These calculated values have been blurred a little, so none is exact

approximate HSE06 gives a complex of F on the O sublattice and C on the O sublattice at nearest-neighbour separation in monoclinic HfO2 in P21/c (remark: C_O–F_O(+7) has rearranged away from the named sites; C_O–F_O(+7) may not be converged; C_O–F_O(+5) may not be converged) a transition level above valence band (+7/+5) of 1.77 eV.